Machine-learning estimates for real and hypothetical materials (not simulated directly):

According to ML-r2SCAN+rVV10 with HSE06 band edges, La on Ca's site in Ba2CaAl2P4 (space group C2/m) (remark: further charges may be stable) has a trap level E_t − E_v (+1/0) of 0.98 eV.
At the ML-DD-RSH-CAM level, a Li interstitial (Li_i) in NbO(AsO4) (space group P4/n) (remark: further charges may be stable) shows a trap level E_t − E_v (+1/0) of 5.24 eV.